Values estimated by a neural network for materials that may not exist.

1. Na(110)/Mo2C(110) (ζ-Fe2N type): ML-r2SCAN+rVV10 (remark: this method failed a lab check) work of separation 1.49 J/m²
2. NbSn2 (Fddd), (110) surface: ML-r2SCAN work function 4.21 eV